ML-r2SCAN predicts that Ca6Al18Pt11Au4 in Imm2 has a ħω_p of 3.71 eV. ML-r2SCAN gives Sr2MgNpO6 in P21/c a high-frequency dielectric constant of 4.04. ML-r2SCAN gives MgTl2SnO6 in R3 a high-frequency dielectric constant of 5.42. ML-r2SCAN+rVV10 with HSE06 band edges predicts that the interface between Fe(110) and In2O3(110) (bixbyite type) has a Schottky barrier to the conduction band of -0.45 eV. ML-r2SCAN predicts that ReIrB2 in Imm2 has an electrical resistivity at 300 K of 16.1 μΩ·cm. ML-r2SCAN gives LaMg3Sb5Se6S6 in P-31m an effective mass (holes) of 0.89 m_e. ML-r2SCAN predicts that a single manganese impurity atom in Ru in P6_3/mmc has a solution enthalpy referenced to the pure solute element of 0.14 eV. ML-r2SCAN gives a neutral oxygen vacancy (V(O)) in hollandite-type KIr4O8 in I4/m (O-rich) a ΔE_f of 3.14 eV.